Surrogate-model predictions

According to ML-HSE06, S on O's site next to interstitial N in bixbyite In2O3 (space group Ia-3) has a binding energy (positive if they attract) (S_O(+2) + N_i(+1) → S_O–N_i(+3)) of 0.43 eV.
According to ML-estimated HSE06, the nearest-neighbour configuration of a single Y atom replacing C and the Sn-on-Si substitution in 4H-SiC has a binding energy for Sn_Si(0) + Y_C(+1) → Sn_Si–Y_C(+1) of 0.52 eV.
According to ML-predicted HSE06, substitutional Si on the Al sublattice beside a Sb_Al substitution in theta-Al2O3 has an equilibrium binding energy at mid-gap of -0.75 eV.
At the estimated HSE06 level, the Ba_Hf substitutional defect directly beside interstitial N in monoclinic HfO2 shows a complex binding energy for total charge 0 of 1.86 eV.
At the estimated HSE06 level, a vacancy of Ga next to interstitial N in wurtzite GaN shows a binding energy (attraction positive) for v_Ga(-2) + N_i(0) → v_Ga–N_i(-2) of 3.19 eV.
According to surrogate HSE06, a complex of a Br_Si substitution and a N_Si substitution in diamond cubic Si (space group Fd-3m) has a binding energy at E_F = the valence band's top of 2.06 eV.
At the surrogate HSE06 level, the nearest-neighbour configuration of the C-on-O substitution and a single Fe atom replacing Ga in β-Ga2O3 (space group C2/m) shows a Fermi-level-dependent binding energy at the host's own trapped hole's level of -0.12 eV.